Estimated by a model fitted to DFT

According to ML-r2SCAN+rVV10, delafossite PtCoO₂(0001) on top of hexagonal CaAgAs(101̄0) (remark: this method failed a lab check: work of separation) has a work of separation of 3.8 J/m².